Surrogate-model predictions

{"formula": "α2-Ti₃Al(101̄0) on top of fcc Au(111)", "xc": "ML-r2SCAN+rVV10", "work of separation [J m⁻²]": 3.73}
{"formula": "R-3c TeO3(01-12) on Pn-3m Cu2O(110)", "xc": "ML-r2SCAN+rVV10", "work of separation [J m⁻²]": 1.99}
{"formula": "L12 CuAu₃(111) on top of rocksaline MgMoN₂(0001)", "xc": "ML-r2SCAN+rVV10", "remark": "this method failed a lab check: work of separation", "work of separation [J m⁻²]": 2.33}
{"formula": "orthorhombic BaMgF₄(010) on top of tetragonal CuGaSe₂(101)", "xc": "ML-r2SCAN+rVV10", "work of separation [J m⁻²]": 0.27}
{"formula": "TaN(101̄0) [P6̄m2] on top of cubic NaBr(110)", "xc": "ML-r2SCAN+rVV10", "remark": "this method failed a lab check: work of separation", "work of separation [J m⁻²]": 0.28}
{"formula": "Fm-3m LaBi(100) on Cmcm TiSi2(010)", "xc": "ML-r2SCAN+rVV10", "work of separation [J m⁻²]": 1.49}
{"formula": "cubic VH₂(110) on top of rhombohedral KDyS₂(101̄4)", "xc": "ML-r2SCAN+rVV10", "remark": "this method failed a lab check: work of separation", "work of separation [J m⁻²]": 1.19}
{"formula": "P63/mmc AuSn(10-10) on R-3m NaInS2(10-14)", "xc": "ML-r2SCAN+rVV10", "remark": "this method failed a lab check: work of separation", "work of separation [J m⁻²]": 0.48}
{"formula": "cubic SrS(100) on top of orthorhombic LaAsTe(101)", "xc": "ML-r2SCAN+rVV10", "work of separation [J m⁻²]": 0.6}
{"formula": "hexagonal Nb₃Te₄(101̄0) on top of tetragonal W₅Si₃(101)", "xc": "ML-r2SCAN+rVV10", "work of separation [J m⁻²]": 2.11}
{"formula": "monoclinic TaSe₃(001) on top of cubic LaPd₃(110)", "xc": "ML-r2SCAN+rVV10", "work of separation [J m⁻²]": 1.8}
{"formula": "Pm-3m YPd3(100) on P-6m2 MoP(0001)", "xc": "ML-r2SCAN+rVV10", "work of separation [J m⁻²]": 4.21}